Rough figures, taken from calculations and perturbed at random

formula, space group, system, theory, remark, result
GaP, F-43m, "W interstitial, q = 0, zinc-blende", approximate HSE06, "If the spin changes on the way, to 2 unpaired electrons, the barrier in r2SCAN in the smaller cell could be as low as 2.00 eV; If the spin changes on the way, to 4 unpaired electrons, the barrier in r2SCAN could be as low as 1.76 eV; If the spin changes on the way, to 4 unpaired electrons, the barrier in HSE06 could be as low as 1.84 eV", migration enthalpy (in all three dimensions) 2.54 eV
SiC, F-43m, "+1 state of W interstitial, 3C, unpaired electrons: 1", approximate r2SCAN, -, kinetic barrier to long-range diffusion (in all three dimensions) 2.08 eV